CdAl$_{4}$P$_{4}$S (P$\bar{6}$2c, #190) by ML-r2SCAN and r2SCAN+rVV10 -> ion-clamped dielectric constant 7.00